{"compound": "InAs1−xPx (x = 0.75)/AlxGa1−xSb (x = 0.6875) heterojunction, (110) orientation, at the in-plane lattice constant of GaSb", "method": "ML-HSE06+SOC", "remark": "this method failed a lab check", "conduction-band edge of Al0.6875Ga0.3125Sb above that of InAs0.25P0.75 [eV]": 1.20}
{"compound": "Al0.4375Ga0.5625As0.4375P0.5625/germanium heterojunction, (001) orientation, at the in-plane lattice constant of GaAs", "method": "ML-HSE06+SOC", "remark": "this method failed a lab check", "conduction-band edge of Ge above that of Al0.4375Ga0.5625As0.4375P0.5625 [eV]": -0.04}
{"compound": "Hg0.625Mg0.375S/Al0.5625Ga0.4375Sb on GaSb(001)", "method": "ML-HSE06+SOC", "remark": "this method failed a lab check", "conduction-band edge of Al0.5625Ga0.4375Sb above that of Hg0.625Mg0.375S [eV]": 1.29}
{"compound": "InAs1−xPx (x = 0.375)/InAs1−xPx (x = 0.875) heterojunction, (001) orientation, at the in-plane lattice constant of GaAs0.25Sb0.75", "method": "ML-HSE06+SOC", "remark": "this method failed a lab check", "conduction-band edge of InAs0.125P0.875 above that of InAs0.625P0.375 [eV]": 0.23}